{"formula": "ScHf2C2", "sg": "Cmcm", "xc": "ML-r2SCAN meta-GGA", "total magnetic moment per atom [μ_B/atom]": 0.00}
{"formula": "fcc Au(111)/tetragonal Ba2PbO4(001) stack", "xc": "ML-r2SCAN+rVV10 with HSE06 band edges", "remark": "this method failed a lab check", "p-type SBH [eV]": 1.8}
{"formula": "seleninyl fluoride", "sg": "Pnna", "xc": "ML-r2SCAN+rVV10 shifted to the HSE06 gap", "optical constant n at 589 nm": 1.7}
{"formula": "Sn2MgBa9", "sg": "P4/mmm", "xc": "ML-r2SCAN meta-GGA", "predicted fundamental gap including spin–orbit effects [eV]": 0.0}
{"formula": "Rh4MgYb2Sb3", "sg": "P-4m2", "xc": "ML-r2SCAN meta-GGA", "ratio of bulk to shear moduli (K/G)": 3.4}
{"formula": "NiPr2SrO5", "sg": "C2", "xc": "ML-r2SCAN+U", "effective electron mass in the c direction [m0]": 0.8}
{"formula": "Cs2Rb6SeS3", "sg": "C2/m", "xc": "ML-r2SCAN+SOC", "k-linear conduction-band spin-splitting coefficient [eV Å]": 0.000}
{"formula": "BiSn2Mg4", "sg": "Cmcm", "xc": "ML-r2SCAN meta-GGA", "unscreened Drude plasma energy [eV]": 4.2}